{"formula": "S11Sb20Se69 glass", "xc": "ML-r2SCAN+D3", "remark": "a learned potential made the glass", "per-atom formation energy [eV atom⁻¹]": -0.02}